Machine-learning estimates.

[ML-r2SCAN+rVV10] Rb₃TlCd₄BiAs₃Br₂₄ (space group #2): cohesive energy with spin-orbit coupling = 2.40 eV/atom
[ML-DFT-r2SCAN] La₂Ag₃Ga₄Al (space group #115): elastic constant (C13) = 70 GPa
[ML-DFT-r2SCAN] sodium hexatitanate (Na₂Ti₆O₁₃) (space group #12), at 300 kelvin: lattice thermal conductivity (c) = 2.07 W/(m K)
[ML-r2SCAN+rVV10] BiNbF₁₀ (space group #2): magnetic moment = 0.000 μB/atom